Machine-learning estimates for real and hypothetical materials:

We ran ML-r²SCAN+rVV10 on the W(110)/WSe2 monolayer junction and found that its energy per unit area to separate the interface into unrelaxed slabs is 1.26 J m-2.